Approximate values from a learned model for possibly hypothetical materials (not calculations):

non-crystalline 70.7HfO₂-22Ta₂O₅-7.3SiO₂ (mol%) / ML-r2SCAN+rVV10 (remark: a learned potential made the glass) / formation energy -3.41 eV atom⁻¹
amorphous B80Ge20 oxide / ML-r2SCAN+rVV10 (remark: a learned potential made the glass) / formation energy -2.35 eV atom⁻¹
non-crystalline Si₁₃C₅₇H₃₀ (mass density 2.470 g cm⁻³) / ML-r2SCAN+rVV10 (remark: a learned potential made the glass) / formation energy 0.31 eV atom⁻¹
a-As₁₃Si₁₁Ag₇₆ / ML-r2SCAN+rVV10 (remark: a learned potential made the glass) / formation energy 0.15 eV atom⁻¹
amorphous Hf66La34 oxynitride with 36% N / ML-r2SCAN+rVV10 (remark: a learned potential made the glass) / formation energy -2.98 eV atom⁻¹
non-crystalline 68.4SnO₂-19.7Ta₂O₅-11.8Ga₂O₃ (mol%) / ML-r2SCAN+rVV10 (remark: a learned potential made the glass) / formation energy -2.20 eV atom⁻¹
non-crystalline Sb₆₁Si₃₉ / ML-r2SCAN+rVV10 (remark: a learned potential made the glass) / formation energy 0.19 eV atom⁻¹
a-Ni₅₂Ti₃₀W₁₂Si₆ / ML-r²SCAN (remark: a learned potential made the glass) / formation energy -0.23 eV atom⁻¹